To the reader: each result here is what a machine-learned model estimates the named functional would give, not a calculation or measurement. Some random noise has been added.

Applied to substitutional tellurium on the Si site at the junction of Ba and SiGe(110) (remark: an idealized interface), estimated r2SCAN gives the dopant segregation energy (positive if the dopant prefers the semiconductor interior to every interface site) as about -3.35 eV.
Evaluating the work of separation for a film of Ir(001) on anti-CdI2-structured Nb2C(01-11) with carbon at a dose of 9.6e14 cm^-2 at the interface (remark: this method has passed no lab check, and failed one on pairs that react) with estimated r2SCAN+rVV10 gives about 4.3 J/m^2.
Estimated r2SCAN relaxed separation work (lower of the values for leaving the impurity on the film or on the substrate) for the interface between Ag(111) and Si-ended A15-structured V3Si(111) containing chlorine at a dose of 1.1e15 cm^-2 (remark: not checked against measurements): 0.4 J/m^2.
The estimated HSE06 number for the E_bind for neutral defects (positive if bound) of Li on Zn's site next to interstitial Hf in wurtzite ZnO (P63mc) is 3.9 eV.
Evaluating the separation energy per unit area (after relaxation, impurity kept on the side that minimizes the energy) for the Pb(111)/Pb-ended tetragonal perovskite-structured PbTiO3(100) interface with fluorine at a coverage of 1.38 ML (remark: this method failed a lab check: a work of adhesion's change between two substrates) with estimated r2SCAN+rVV10 gives 0.5 J/m^2.
When the defect in diamond cubic Si (Fd-3m) made by adding interstitial niobium to a complex of one vacancy and three Mg on adjoining lattice sites is treated with estimated HSE06, the interstitial detachment energy (cost of moving the added interstitial far from the cluster, all species neutral) is 1.81 eV.
In the case of ZrO2(001) (baddeleyite type) coated with In(101), with an amount of boron equivalent to 1.13 ML at the boundary (remark: not checked against measurements), the relaxed separation energy per unit area from estimated r2SCAN is about 0.51 J/m^2.
For diamond cubic Si (Fd-3m) containing the Au_i defect attached to a dopant-vacancy complex of composition P3V, the trap binding energy (last interstitial only, all species neutral, positive if trapped) at the estimated HSE06 level of theory is about 5.1 eV.
